Machine-learning estimates, not calculations

tetragonal Nb3Si2(110)/trigonal Ti3O(10-10) was studied in ML-predicted r2SCAN+rVV10, where its interface separation energy equals 4.04 J/m2.
Within ML-predicted r2SCAN+rVV10, fcc Ni(111)/antifluorite K2S(110) (remark: this method failed a lab check: work of separation) is found to have an interface separation energy of 1.02 J/m2.
orthorhombic Sn2S3(101)/cubic Li2Se(111) was studied in ML-predicted r2SCAN+rVV10, where its interface separation energy equals 0.2 J/m2.
B2 TbMg(100)/TaN(10-10) [P-6m2] was studied in ML-predicted r2SCAN+rVV10, where its interface separation energy equals 2.97 J/m2.
cubic La(110)/cementite-type Cr3C(010) was studied in ML-predicted r2SCAN+rVV10, where its interface separation energy equals 3.15 J/m2.
orthorhombic AlGaN2(100) [wurtzite (11-20)]/tetragonal Si3Ge(112) [diamond structure (110)] was studied in ML-predicted r2SCAN+rVV10, where its interface separation energy equals 2.35 J/m2.
Within ML-predicted r2SCAN+rVV10, P-6m2 NbN(10-11) on Fd-3m LaRu2(100) is found to have an interface separation energy of 3.53 J/m2.
Within ML-predicted r2SCAN+rVV10, tetragonal Co2B(110)/wolframite InNbO4(010) (remark: this method failed a lab check: work of separation) is found to have an interface separation energy of 1.91 J/m2.
orthorhombic TiGe2(111)/fcc Au(111) was studied in ML-predicted r2SCAN+rVV10, where its interface separation energy equals 1.87 J/m2.
Within ML-predicted r2SCAN+rVV10, cubic PbS(111)/tetragonal BaTiO3(110) is found to have an interface separation energy of 0.34 J/m2.
β′-NbRu(111)/anti-ThCr2Si2-type Gd2BiO2(101) was studied in ML-predicted r2SCAN+rVV10, where its interface separation energy equals 2.72 J/m2.
Within ML-predicted r2SCAN+rVV10, cubic Fe3O4(100)/trigonal TiS2(0001) (remark: this method failed a lab check: work of separation) is found to have an interface separation energy of 1.13 J/m2.
Within ML-predicted r2SCAN+rVV10, C15 YNi2(100)/ferroelectric orthorhombic ZrO2(100) (remark: this method failed a lab check: work of separation) is found to have an interface separation energy of 2.39 J/m2.
Within ML-predicted r2SCAN+rVV10, rhombohedral RbYS2(11-20)/orthorhombic MoO3(100) is found to have an interface separation energy of 0.49 J/m2.
CuZn(110) on a GeO2(100) (rutile type) substrate was studied in ML-predicted r2SCAN+rVV10 (remark: this method failed a lab check: a work of adhesion's change between two substrates), where its work of interfacial separation per unit area equals 1.19 J/m2.
hexagonal Hf5Si3(10-10)/cubic ZnS(100) was studied in ML-predicted r2SCAN+rVV10 (remark: this method failed a lab check: work of separation), where its interface separation energy equals 2.55 J/m2.
Within ML-predicted r2SCAN+rVV10, trigonal Ti3O(0001)/rhombohedral PdCoO2(0001) is found to have an interface separation energy of 7.8 J/m2.
hexagonal MoC(10-10)/L10 NbIr(101) was studied in ML-predicted r2SCAN+rVV10, where its interface separation energy equals 5.19 J/m2.
Within ML-predicted r2SCAN+rVV10, cubic LaS(100)/cubic PbSe(110) (remark: this method failed a lab check: work of separation) is found to have an interface separation energy of 0.97 J/m2.
Within ML-predicted r2SCAN+rVV10, fcc Pd(110)/cubic LaMg(110) is found to have an interface separation energy of 4.36 J/m2.
rhombohedral HgIn(10-14)/hexagonal CaAgAs(0001) was studied in ML-predicted r2SCAN+rVV10 (remark: this method failed a lab check: work of separation), where its interface separation energy equals 1.2 J/m2.
Within ML-predicted r2SCAN+rVV10, tetragonal ZrSiSe(001)/hexagonal Nd(0001) is found to have an interface separation energy of 1.56 J/m2.
Within ML-predicted r2SCAN+rVV10, hexagonal WN(10-10)/tetragonal Ti4O5(100) is found to have an interface separation energy of 2.52 J/m2.
Within ML-predicted r2SCAN+rVV10, α-Pt2Si(100)/tetragonal CsAgO(100) (remark: this method failed a lab check: work of separation) is found to have an interface separation energy of 1.36 J/m2.
P4/mmm CoPt(001) on I4/mcm Nb5Ge3(211) was studied in ML-predicted r2SCAN+rVV10, where its interface separation energy equals 4.52 J/m2.
Within ML-predicted r2SCAN+rVV10, tetragonal FePt(001)/trigonal Sm2O2S(01-11) (remark: this method failed a lab check: work of separation) is found to have an interface separation energy of 2.13 J/m2.
Within ML-predicted r2SCAN+rVV10, monoclinic Nb6C5(11-1)/tetragonal Sn(110) is found to have an interface separation energy of 2.54 J/m2.
Fm-3m DyH2(111) on P63/mmc Zr(0001) was studied in ML-predicted r2SCAN+rVV10, where its interface separation energy equals 2.23 J/m2.
Within ML-predicted r2SCAN+rVV10, P63/mmc TaS2(0001) on P6/mmm HfB2(10-11) is found to have an interface separation energy of 1.73 J/m2.
Within ML-predicted r2SCAN+rVV10, hexagonal Nd(0001)/cubic YH2(110) is found to have an interface separation energy of 1.55 J/m2.
I41/a BaWO4(001) on Amm2 BaTiO3(100) was studied in ML-predicted r2SCAN+rVV10, where its interface separation energy equals 1.18 J/m2.
Within ML-predicted r2SCAN+rVV10, Fddd TiGe2(010) on P-3m1 MgBe2N2(0001) (remark: this method failed a lab check: work of separation) is found to have an interface separation energy of 0.8 J/m2.